According to ML-r²SCAN, amorphous Co0.76Zr0.12Si0.12 (remark: a learned potential made the glass; the modulus is about 15% above a fully relaxed glass's) has an elastic modulus (E) of 152 GPa.